Estimates for ideal, clean interfaces

1. P4₂/mnm IrO₂(100)/R3̄m As(0001) interface: estimated r2SCAN+rVV10 work of separation 1.75 J m-2